Estimates for ideal, clean interfaces

{"formula": "V(110)–Al-ended aluminium diboride-type AlB2(0001) interface", "xc": "estimated r2SCAN+rVV10", "remark": "this method has passed no lab check, and failed one on pairs that react", "work of separation [J/m²]": 4.2}
{"formula": "Pd2Ge(11-21)/V2GaC(0001) junction", "xc": "estimated r2SCAN+rVV10", "work of separation [J/m²]": 4.3}
{"formula": "CuS(0001)/Li2ZrF6(10-11) junction", "xc": "estimated r2SCAN+rVV10", "remark": "this method failed a lab check: work of separation", "work of separation [J/m²]": 0.3}
{"formula": "Pm-3m TbMg(100) on R-3 MnTiO3(01-12)", "xc": "estimated r2SCAN+rVV10", "remark": "this method failed a lab check: work of separation", "work of separation [J/m²]": 3.1}